Approximate values from a learned model for real and hypothetical materials

Formula	Theory	Remark	Electron barrier from the first layer into the second [eV]
NaTa0.75Sb0.25O3/AgTaO3 on LaScO3(001)	an ML model of a dielectric-dependent hybrid + SOC	this method failed a lab check	-0.14
junction between KNbxSb1−xO3 (x = 0.75) and LaAlxSc1−xO3 (x = 0.5), strained to SrHfO3 (001)	an ML model of a dielectric-dependent hybrid + SOC	this method failed a lab check	3.13
junction between SrHfxTi1−xO3 (x = 0.5) and CaTixGe1−xO3 (x = 0.75), strained to SrTiO3 (001)	an ML model of a dielectric-dependent hybrid + SOC	this method failed a lab check	-0.60
junction between BaZrxTi1−xO3 (x = 0.5) and SrSnO3, strained to K0.5Ag0.5TaO3 (001)	an ML model of a dielectric-dependent hybrid + SOC	this method failed a lab check	-0.26
junction between CaxPb1−xSnO3 (x = 0.5) and CaHfO3, strained to NdScO3 (001)	an ML model of a dielectric-dependent hybrid + SOC	this method failed a lab check	2.22
junction between AgNbO3 and Ba0.5Sr0.5Zr0.25Hf0.75O3, strained to LaAlO3 (001)	an ML model of a dielectric-dependent hybrid + SOC	this method failed a lab check	2.40
junction between β-(InxGa1−x)2O3 (x = 0.125) and β-AlInxGa1−xO3 (x = 0.25), strained to β-Al0.5In0.5GaO3 (−201)	an ML model of a dielectric-dependent hybrid + SOC	this method failed a lab check	0.60
junction between β-(AlxGa1−x)2O3 (x = 0.125) and β-Ga2O3, strained to β-Al0.25Sc1.75O3 (010)	an ML model of a dielectric-dependent hybrid + SOC	this method failed a lab check	-0.25